ML-r²SCAN+U+rVV10 gives Ca3VCl8 (R-3m) (remark: without LO-TO splitting) a highest Γ-point phonon frequency of 300 1/cm.

ML-r²SCAN+rVV10 gives the scheelite-structured CaMoO₄ (112)/Ni (001) interface (remark: this method failed a lab check) a separation work of 1.15 J m-2.

ML-r²SCAN+U gives the (Ni_Bi + Bi_Ni) defect complex in BiNiTeO₆ (P3̄1c, No. 163) (charge: 0) a defect formation energy E_form of a closely spaced antisite pair of 2.01 eV.

ML-r²SCAN+rVV10 with HSE06 band edges gives Cu₂GeS₃ (010) (Cc)/KErS₂ (101̄4) (R3̄m) (remark: 4f levels left out) a hole barrier from the film into the substrate of 1.15 eV.

ML-r²SCAN+U gives Sr₃CaV₄O₁₄ (P1̄, No. 2) a bulk elastic modulus of 66 GPa.

ML-r²SCAN+U predicts that a LuMoO₄(110) slab (C2/c, No. 15) (from the bulk band edges) has an IP of 3.86 eV.

ML-r2SCAN predicts that the (302) surface of La2Sn (Pnma) has a work function φ of 3.04 eV.

ML-r²SCAN+U predicts that an Y₂RuMnO₆(101̄) slab (P2₁/c, No. 14) (from the bulk band edges) has an IP of 4.42 eV.

ML-r2SCAN predicts that Be3HgGe4As8 (Cm) (at 300 K) has a kL (no isotope scattering) of 11.3 W m-1 K-1.

ML-r2SCAN predicts that Hf₂Ga/AlN (0001̄) has an interface energy E_int of 1.47 J m-2.

ML-r²SCAN+rVV10 with HSE06 band edges predicts that single-layer GaTe on an Ir (100) electrode (remark: this method failed a lab check) has an n-type barrier height of 0.92 eV.

ML-r2SCAN predicts that a Ti₂Ge(112) slab (I4/mcm, No. 140) has a γ_surf of 2.02 J m-2.

ML-r2SCAN predicts that a dilute Sn solute in Zr (P6/mmm) has a ΔH_sol (elemental solute reference) of -1.23 eV.

ML-HSE06 + SOC predicts that a GaAs₁₋ₓSbₓ (x = 0.625)/AlₓGa₁₋ₓSb (x = 0.25) heterostructure (substrate: GaSb(001)) (remark: this method failed a lab check) has a hole barrier from the first layer into the second layer of 0.06 eV.

ML-r²SCAN+rVV10 gives NaSnAuSe2 (P2/c) a mh* of 0.47 m₀.

ML-r2SCAN predicts that CaZrO₃ (Pnma, No. 62) has an average linear thermal expansivity at room temperature of 8.4 ppm/K.

ML-r²SCAN+U on a learned potential's paths gives O migration by the interstitial mechanism in FeRu3O6 (Cmmm) (path: the easiest) a barrier height for migration of 0.78 eV.

ML-r²SCAN with HSE06 band edges predicts that BaSi₆/Si (111), with interfacial Te (remark: this method failed a lab check) has an n-type barrier height of 0.48 eV.

ML-r2SCAN predicts that VNi₂/O-terminated diamond (001) has an interface energy E_int of -2.68 J m-2.

ML-r²SCAN+rVV10 predicts that the (112) surface of Ba3N2 (Immm) has a work function φ of 2.11 eV.

ML-r²SCAN+rVV10 gives B₂O₃–SiO₂ glass (73.9 mol% B₂O₃, 26.1 mol% SiO₂) (remark: a learned potential made the glass) a ΔEf of -2.61 eV per atom.

ML-r2SCAN gives amorphous SiO2/HfO2 with an oxide layer of 75% Rb and 25% La (remark: a learned potential made the glass; this method failed a lab check; the HfO2 is largely crystalline) a Vt shift of -1.813 V.

ML-r²SCAN+D3 predicts that amorphous As30Si13Te47Se10 (remark: a learned potential made the glass) has a formation energy E_f of 0.04 eV per atom.

ML-r2SCAN predicts that the a-SiO₂/a-HfO₂ interface with Y–Tc oxide interlayer (cation ratio 75:25) (remark: a learned potential made the glass; this method failed a lab check; the HfO2 is largely crystalline) has a Vt shift of -0.362 V.